Approximate values: calculated results with some random noise added.

If approximate LDA (VASP) is used for a Σ27(115) grain boundary in Co with B for its tight atom, the resulting segregation energy per defect is -1.99 eV.
For reference, the approximate r2SCAN (Ansatz, on a learned potential's structure, mesh ang: 32) segregation energy per defect for a Σ5(310) grain boundary in Mo with S in hole 1 and S in hole 3 is -2.30 eV.
The approximate r2SCAN (Ansatz, relaxing) data give the segregation energy per defect for the Ir Σ5(210) GB with Si inserted into cavity 1 as -1.13 eV.
The predicted segregation energy per defect for a Σ = 3 (112) boundary in tungsten with carbon occupying interstice 1 (2-fold cell), using approximate HSE06 (Ansatz, on a learned potential's structure, coarse mesh), is about -1.9 eV.
The segregation energy per defect that approximate r2SCAN (Ansatz, relaxing) assigns to a (112̄3) GB in Ru (configuration 2) with interstitial S at site 1 is -2.96 eV.
What does approximate r2SCAN give for the segregation energy per defect of a Σ5 twist (100) grain boundary in Cu with S in hole 2 and S in hole 3 and C for its roomy atom and its tight atom taken out? about -0.51 eV.
Applied to a (112̄2) grain boundary in Ru with S at interstitial site 1 and vacancies at both the expanded site and the compressed site, approximate r2SCAN (VASP, on a learned potential's structure, cutoff ev: 450, mesh ang: 32, semicore: True) gives the segregation energy per defect as -1.47 eV.
